Calculated results with some random noise added

formula & symmetry & case & theory & remark & result \\
\hline
diamond (C) & - & S$_{C}$-Si$_{C}$ associate & approximate HSE06 & - & E$_{bind}$ for S$_{C}$[0] + Si$_{C}$[0] → (S$_{C}$-Si$_{C}$)[0] (energy cost of separating the pair) -0.27 eV \\
4H-SiC & - & Mg$_{Si}$-Ti$_{Si}$ associate & approximate HSE06 & - & E$_{bind}$ for neutral pair from neutral constituents (energy cost of separating the pair) -0.04 eV \\
In2O3 & Ia-3 & Cu migration by the interstitial mechanism, bixbyite, charge +1 & approximate HSE06 & - & migration barrier for 3D diffusion 0.22 eV \\
HfSiO4 & I41/amd & P on Si's site next to Si on Hf's site & approximate HSE06 & - & E$_{bind}$ for neutral pair from neutral constituents (energy cost of separating the pair) 2.23 eV \\
ZnO & - & Ag$_{Zn}$-Va$_{Zn}$ associate & approximate HSE06 & - & charge-state transition level (0/1-) referenced to the VBM 0.51 eV \\
BN & F-43m & S on N's site next to a vacancy of B & approximate HSE06 & - & E$_{bind}$ for S$_{N}$[1+] + Va$_{B}$[0] → (S$_{N}$-Va$_{B}$)[1+] (energy cost of separating the pair) 2.86 eV \\
Si & - & Sb$_{Si}$-Ni$_{i}$ associate & approximate HSE06 & - & E$_{bind}$ for neutral pair from neutral constituents (energy cost of separating the pair) -0.02 eV \\
monoclinic HfO2 & P21/c & Y on Hf's site next to interstitial Li & approximate HSE06 & - & E$_{bind}$ for neutral pair from neutral constituents (energy cost of separating the pair) 4.72 eV \\
beta-Ga$_2$O$_3$ & - & Fe$_{Ga}$-Si$_{Ga}$ associate & approximate HSE06 & - & charge-state transition level (2+/1+) referenced to the VBM 0.38 eV \\
A-La$_2$O$_3$ & - & F$_{O}$-Zr$_{La}$ associate & approximate HSE06 & - & charge-state transition level (2+/1+) referenced to the VBM 4.9 eV \\
cubic Y$_2$O$_3$ & - & Ca$_{Y}$-Va$_{Y}$ associate & approximate HSE06 & Ca_Y–v_Y(-4) may not be converged & E$_{bind}$ for E$_F$ at the CBM (energy cost of separating the pair) -1.28 eV \\
HfZrO4 & Pc & W on Hf's site next to a vacancy of Hf, an ordered alloy & approximate HSE06 & W_Hf–v_Hf(-5) may not be converged; some electrons of W_Hf–v_Hf(-7) may be the host's own; W_Hf–v_Hf(-7) may not be converged; W_Hf–v_Hf can rearrange into a lower defect; a level of W_Hf–v_Hf may be missing & charge-state transition level (5-/7-) referenced to the VBM 5.22 eV \\
InP & - & Be$_{In}$-S$_{P}$ associate & approximate HSE06 & - & E$_{bind}$ for neutral pair from neutral constituents (energy cost of separating the pair) 2.06 eV \\
cubic Sc2O3 & Ia-3 & N on O's site next to a vacancy of O & approximate HSE06 & - & E$_{bind}$ for N$_{O}$[2+] + Va$_{O}$[2+] → (N$_{O}$-Va$_{O}$)[4+] (energy cost of separating the pair) -0.55 eV \\
SiGe & F-43m & La migration by the interstitial mechanism, ordered zinc-blende, charge +3 & approximate r²SCAN & In r2SCAN, at the highest saddle, a mostly empty level lies below the host's valence edge, so the defect may not quite hold this charge there; At the highest saddle the closed shell isn't the lowest electronic state & migration barrier for 3D diffusion 0.95 eV \\
Cu & - & vacancy-mediated Zr diffusion on the Cu sublattice & approximate r²SCAN & - & migration barrier for 3D diffusion 0.59 eV \\
monoclinic InGaZnO$_4$ & P2/m, No. 10 & Al$_{Zn}$-Va$_{Ga}$ associate, an ordered alloy & approximate HSE06 & the host may rearrange around Al_Zn–v_Ga(+1); Al_Zn–v_Ga(-2) can rearrange into a lower defect; Al_Zn–v_Ga can rearrange into a lower defect & charge-state transition level (1+/2-) under the CBM 1.51 eV \\
θ-Al$_2$O$_3$ & - & Mo diffusing interstitially, doubly positive, unpaired electrons: 2 & approximate HSE06 & - & migration energy barrier along the [0 1 0] direction 0.78 eV \\
low quartz (SiO$_2$) & - & F$_{O}$-Mg$_{Si}$ associate & approximate HSE06 & the host may rearrange around F_O–Mg_Si(+1); the host may rearrange around Mg_Si(0) & E$_{bind}$ for F$_{O}$[1+] + Mg$_{Si}$[0] → (F$_{O}$-Mg$_{Si}$)[1+] (energy cost of separating the pair) 2.03 eV \\
CdTe & - & Ag$_{Cd}$-P$_{Te}$ associate & approximate HSE06 & the host may rearrange around Ag_Cd–P_Te(0) & E$_{bind}$ for neutral pair from neutral constituents (energy cost of separating the pair) 0.59 eV \\
bulk 2H-WS$_2$ & - & Ge diffusing interstitially, doubly positive & approximate HSE06 & r2SCAN's barrier changed by -0.18 eV from the smaller supercell to the larger, so it may not be converged in the cell's size & migration barrier within the (0 0 1) plane 1.67 eV \\
GaAs & - & N$_{As}$-Li$_{i}$ associate & approximate HSE06 & the host may rearrange around N_As–Li_i(-1) & charge-state transition level (1+/1-) under the CBM 0.37 eV \\
wurtzite AlN & P63mc & S on N's site next to Zn on Al's site & approximate HSE06 & - & E$_{bind}$ for neutral pair from neutral constituents (energy cost of separating the pair) 5.29 eV \\
beta-Si$_3$N$_4$ & P6$_3$/m, No. 176 & Mg$_{Si}$-H$_{i}$ associate & approximate HSE06 & - & E$_{bind}$ for Mg$_{Si}$[1-] + H$_{i}$[1+] → (Mg$_{Si}$-H$_{i}$)[0] (energy cost of separating the pair) 1.09 eV \\
GaSb & - & point defect Va$_{Sb}$ & approximate HSE06 & v_Sb(-1) can rearrange into a lower defect; v_Sb can rearrange into a lower defect & charge-state transition level (1+/1-) referenced to the VBM -0.37 eV \\
monoclinic ZrO2 & P21/c & F on O's site next to Ga on Zr's site & approximate HSE06 & - & E$_{bind}$ for F$_{O}$[1+] + Ga$_{Zr}$[1-] → (F$_{O}$-Ga$_{Zr}$)[0] (energy cost of separating the pair) 0.36 eV \\
molybdenite (MoS$_2$) & P6$_3$/mmc, No. 194 & Ta$_{Mo}$-Va$_{S}$ associate & approximate HSE06 & - & charge-state transition level (1-/2-) referenced to the VBM 1.25 eV \\
cuprite Cu$_2$O & - & Na diffusing interstitially, singly positive & approximate r²SCAN & - & migration barrier for 3D diffusion 0.13 eV \\
orthorhombic YF$_3$ & - & P diffusing interstitially, singly negative & approximate r²SCAN & - & migration energy barrier along the [0 1 0] direction 0.89 eV \\
Ge & - & Fe diffusing interstitially, net charge 0, unpaired electrons: 2 & approximate r²SCAN & The search reached its limit of time before it had tried every likely hop, so a lower path is likelier than usual; By the program's test, r2SCAN's top is a crossing of two electronic states, and not a smooth saddle & migration barrier for 3D diffusion 0.27 eV \\
Pt & - & vacancy-mediated Ti diffusion on the Pt sublattice & approximate r²SCAN & The lowest form has the vacancy as far from the guest as the definition allows, so they may repel, and be kept together only by the definition & migration barrier for 3D diffusion 1.2 eV \\
zircon-type ZrSiO$_4$ & - & P$_{Si}$-Y$_{Zr}$ associate & approximate HSE06 & - & E$_{bind}$ for P$_{Si}$[1-] + Y$_{Zr}$[1-] → (P$_{Si}$-Y$_{Zr}$)[2-] (energy cost of separating the pair) 0.08 eV \\